Surrogate-model predictions

compound & method & remark & work of separation [J/m²] \\
\hline
Ti₃SiC₂(0001) grown on Li₂CeP₂(0001) & surrogate r2SCAN+rVV10 & this method failed a lab check: work of separation & 2.4 \\
Cmcm ZrSi(111) on I4/mmm Gd2BiO2(103) & surrogate r2SCAN+rVV10 & - & 1.52 \\
I4/mmm TiH2(101) on Pcca BiGaO3(001) & surrogate r2SCAN+rVV10 & this method failed a lab check: work of separation & 1.06 \\
LaCu₂(0001) grown on La₃TaO₇(110) & surrogate r2SCAN+rVV10 & this method failed a lab check: work of separation & 1.03 \\
Pm-3m Ni3Si(100) on R-3m NaLuS2(10-14) & surrogate r2SCAN+rVV10 & this method failed a lab check: work of separation & 1.86 \\
MoB(001) grown on TiSi₂(111) [Fddd] & surrogate r2SCAN+rVV10 & - & 3.29 \\
Tc(0001) grown on Li₃Sb(110) & surrogate r2SCAN+rVV10 & this method failed a lab check: work of separation & 2.1 \\
TbHg(110) grown on SrSn₂As₂(0001) & surrogate r2SCAN+rVV10 & - & 1.15 \\
OsSi(100) grown on AgI(100) & surrogate r2SCAN+rVV10 & - & 1.51 \\
BiAlO₃(112̄0) grown on hexagonal GaN(101̄0) & surrogate r2SCAN+rVV10 & - & 2.19 \\
R-3c AlF3(0001) on P3121 AlPO4(0001) & surrogate r2SCAN+rVV10 & - & 2.97 \\
Pd₃Sn(100) grown on Nb₃B₄(001) & surrogate r2SCAN+rVV10 & - & 4.22 \\
P63/mmc Nb2GaC(0001) on Im-3m W(111) & surrogate r2SCAN+rVV10 & - & 4.97 \\
Bi(0001) grown on Gd₂BiO₂(001) & surrogate r2SCAN+rVV10 & - & 1.37 \\
FePt(001) grown on ScAl₃(111) & surrogate r2SCAN+rVV10 & - & 3.98 \\
MnIr(112) grown on LaMg₃(100) & surrogate r2SCAN+rVV10 & - & 3.15 \\
AlGa₃N₄(010) [wurtzite (11-20)] grown on AlInN₂(010) [wurtzite (10-10)] & surrogate r2SCAN+rVV10 & - & 1.99 \\
RhSi(111) grown on hexagonal C(0001) & surrogate r2SCAN+rVV10 & - & 0.62 \\
Al(110) grown on ScSi(010) & surrogate r2SCAN+rVV10 & - & 2.16 \\
Na₂PtO₂(011) grown on Ca₂Pt₃O₈(0001) & surrogate r2SCAN+rVV10 & - & 1.52 \\
Pt₂Si(101) grown on KSmS₂(101̄4) & surrogate r2SCAN+rVV10 & this method failed a lab check: work of separation & 0.97 \\
NdZn(110) grown on PtSn₂(110) & surrogate r2SCAN+rVV10 & - & 2.16 \\
Fm-3m NiSi2(111) on Cmce Ga(001) & surrogate r2SCAN+rVV10 & - & 1.51 \\
Ti₃AlC(100) grown on LiAlGe(110) & surrogate r2SCAN+rVV10 & this method failed a lab check: work of separation & 2.33 \\
NdGa₂(0001) grown on Na₂Te(111) & surrogate r2SCAN+rVV10 & this method failed a lab check: work of separation & 0.69 \\
Fd-3m Ti2C(111) on Pnma Ru2Si(001) & surrogate r2SCAN+rVV10 & - & 5.27 \\
Pt₂Si(101) grown on PtSi(101) & surrogate r2SCAN+rVV10 & - & 2.58 \\
CoPt(001) grown on ThTe(110) & surrogate r2SCAN+rVV10 & - & 3.57 \\
Fm-3m AgBr(110) on I-42d ZnSiAs2(101) & surrogate r2SCAN+rVV10 & - & 0.77 \\
Fm-3m PbSe(100) on F-43m TbNiSb(110) & surrogate r2SCAN+rVV10 & - & 1.17 \\
P63/mmc Nb2GaC(0001) on Fm-3m ErSb(100) & surrogate r2SCAN+rVV10 & - & 2.68 \\
IrO₂(100) grown on HfO₂(010) [Pbca] & surrogate r2SCAN+rVV10 & this method failed a lab check: work of separation & 2.62 \\